# Output of a DFT surrogate for real and hypothetical materials (not calculations)

ML-r2SCAN predicts that La$_{2}$Pd$_{2}$Au$_{3}$ (C2/m) has a largest principal value of ω$_{p}$ of 4.09 eV.